ML estimates for possibly hypothetical materials (not first-principles results)

When La4Pt2Y in I4/mmm is calculated with ML-DFT (r2SCAN), the Drude plasma frequency is 2.86 eV.

When Ni<sub>2</sub>Ga<sub>5</sub>Ti<sub>2</sub>Sc<sub>10</sub>ZrY<sub>4</sub> in P-3, No. 147 is calculated with ML-DFT (r2SCAN), the Drude plasma frequency is 1.45 eV.